Estimates, from a fitted model

Columns: ML-estimated band gap E_g [eV]; ML-estimated formation enthalpy per atom [eV/atom]
CuIn0.54Ga0.46Se2: 1.26 -0.55
Na2CdSi2Se6: 2.69 -0.9
TlInP2Ga6 [P21]: 0.63 -0.14
Co2AsBrO4: 3.16 -1.3
Bi2Te0.5Se2.5: 0.28 -0.27
Cs2Sn0.1Si0.9S3: 3.31 -1.4
Sr3SbAs: 1.18 -1.2
Pr2Ta2O7Br2: 3.75 -3.2